At the ML-DFT-r2SCAN level, Mn4Zn2Ag4Sb (I4/mmm, tetragonal) shows a stiffness matrix element C44 of 47.4 GPa.

According to ML-DFT-r2SCAN, Ba9LaTa3Zn3O21 (P2/c) has a mean LO phonon frequency ω_LO of 56.6 meV.

According to ML-r2SCAN+U, Ca6Mn2FeBiO12 (P1, triclinic) has an energy of the next same-spin conduction band above the lowest conduction band of 0.28 eV.

At the ML-r2SCAN+rVV10 and r2SCAN level, Li3Sr3AlP4 (I-4m2) shows a polaron binding energy E_pol (electron) of 35 meV.

According to ML-DFT-r2SCAN, Sr5Ir6O18 (Im-3, cubic) has a reflectance at a wavelength of 450 nm of 20.6 %.

According to ML-DFT-r2SCAN, Sc2PS (P6_3/mmc, hexagonal) has an imaginary part of the dielectric constant at a wavelength of 633 nm of 6.1.

According to ML-DFT-r2SCAN, CuNaS2 (I-42d, tetragonal) (T = 300 K) has a median relaxation time of heat-carrying phonons of 6.8 ps.

According to ML-DFT-r2SCAN, Sr3Ru4Zn4 (Immm) has a stiffness matrix element C66 of 31.6 GPa.

According to ML-r2SCAN+U, ScInO3 (R3m, rhombohedral) has a modulus of elasticity of 178 GPa.

At the ML-r2SCAN+rVV10 level, Sn(100) on a MgF2(101) substrate (remark: this method failed a lab check) shows a wetting angle of 119 deg.

According to ML-r2SCAN+rVV10, amorphous In72Ge18W10 oxide (remark: a learned potential made the glass) has a bond length averaged over all bonds of 2.072 Å.

According to ML-DFT-r2SCAN, Zr2TiGaC (P4/mmm) has an interband imaginary permittivity ε″ at 1 eV of 19.5.